Lu3Te4 (space group P6422)
functional: ML-DFT-r2SCAN
G: 28.9 GPa

amorphous Te<sub>0.56</sub>Si<sub>0.22</sub>Se<sub>0.12</sub>As<sub>0.1</sub>
functional: ML-r2SCAN+D3
remark: a learned potential made the glass
per-atom formation energy: -0.01 eV/atom

Mo(110) on TaN(10−11) (ε-TaN structure)
functional: ML-r2SCAN+rVV10
remark: this method failed a lab check
work of separation (WoS): 4.12 J/m²

amorphous Ta48Fe52 at 2.513 g/cm³
functional: ML-DFT-r2SCAN
remark: a learned potential made the glass
ε(0): 17.3